1. monoclinic PbLa2BaO5 (C2, No. 5), (001) slab, from the bulk band edges: ML-HSE06 E_vac − E_VBM 3.9 eV
2. BaBF5 (P212121), interstitial H, in the growth that favours it most: ML-r2SCAN with HSE06 band edges (remark: further charges may be stable) formation energy (E_F = E_g/2) 1.4 eV